ML estimates:

ZrC in contact with BeTe(110); ML-r2SCAN meta-GGA; interface energy: 0.48 J/m²
VP on Ge(110); ML-r2SCAN meta-GGA; interface energy: 1.54 J/m²
WNi4 in contact with GaP(110); ML-r2SCAN meta-GGA; interface energy: 0.57 J/m²
TiOs in contact with Si(111), with interfacial Zn; ML-r2SCAN meta-GGA; interface energy: 1.07 J/m²
Hf on CdSe(0001); ML-r2SCAN meta-GGA; interface energy: -0.60 J/m²
NiZn in contact with 3C-SiC(001); ML-r2SCAN meta-GGA; interface energy: 1.47 J/m²
YAg on AlGaAs2(110); ML-r2SCAN meta-GGA; interface energy: -1.08 J/m²
Eu in contact with BAs(110); ML-r2SCAN meta-GGA; interface energy: -2.37 J/m²
TiCu2Al in contact with CdTe(110); ML-r2SCAN meta-GGA; interface energy: 0.91 J/m²
TaSi2 on ZnO(0001); ML-r2SCAN meta-GGA; interface energy: -0.24 J/m²
Hf2Cu in contact with Si(111), with interfacial Al; ML-r2SCAN meta-GGA; interface energy: -0.05 J/m²
PtSi on diamond(001); ML-r2SCAN meta-GGA; interface energy: 3.87 J/m²
TiC on Si(001), with segregated P; ML-r2SCAN meta-GGA; interface energy: 0.94 J/m²
ZrC in contact with Ga2AsSb(110); ML-r2SCAN meta-GGA; interface energy: 0.49 J/m²
Zr2Si on CdSe(0001); ML-r2SCAN meta-GGA; interface energy: -0.33 J/m²
YSe in contact with ZnS(001); ML-r2SCAN meta-GGA; interface energy: -1.08 J/m²